# Properties predicted by machine learning for possibly hypothetical materials (not first-principles results)

ML-r2SCAN run on Y3IrB7 (space group Cmcm) finished: plasma frequency along the direction where it is lowest = 1.8 eV